a two-layer TaRhTe$_4$ slab was studied in ML-r²SCAN+rVV10 (remark: this method failed a lab check), where its W$_{sep}$ equals 0.356 J/m2.
Within ML-r²SCAN+rVV10, the SbBr$_3$ homobilayer (parent space group 12) (remark: this method failed a lab check) is found to have a W$_{sep}$ of 0.188 J/m2.
Within ML-r²SCAN+rVV10, bilayer TaIrSe4 (remark: this method failed a lab check) is found to have a W$_{sep}$ of 0.340 J/m2.
bilayer GeS2 was studied in ML-r²SCAN+rVV10 (remark: this method failed a lab check), where its W$_{sep}$ equals 0.243 J/m2.
Within ML-r²SCAN+rVV10, a two-layer MgAl$_2$Te$_4$ slab (remark: this method failed a lab check) is found to have a W$_{sep}$ of 0.226 J/m2.
a two-layer SnI$_2$ slab was studied in ML-r²SCAN+rVV10 (remark: this method failed a lab check), where its W$_{sep}$ equals 0.186 J/m2.
Within ML-r²SCAN+rVV10, a two-layer ThNI slab (remark: this method failed a lab check) is found to have a W$_{sep}$ of 0.277 J/m2.
a two-layer HfS$_2$ slab was studied in ML-r²SCAN+rVV10 (remark: this method failed a lab check), where its W$_{sep}$ equals 0.273 J/m2.